Estimates for ideal, clean interfaces

| Crystal | Functional | Remark | Work of separation [J/m²] |
|---|---|---|---|
| film of ZrSi (001) [Cmcm] on GaN (112̄0) [P6₃mc] | estimated r2SCAN+rVV10 | this method failed a lab check: work of separation | 2.08 |
| Li(110) on SnO2(101) (rutile structure) | estimated r2SCAN+rVV10 | this method failed a lab check: a work of adhesion's change between two substrates | 3.59 |
| film of YGa₂ (101̄1) [P6/mmm] on LaRh₂ (100) [Fd3̄m] | estimated r2SCAN+rVV10 | - | 2.74 |
| Hf(0001) on VC(110) (rock salt structure) | estimated r2SCAN+rVV10 | this method has passed no lab check, and failed one on pairs that react | 5.9 |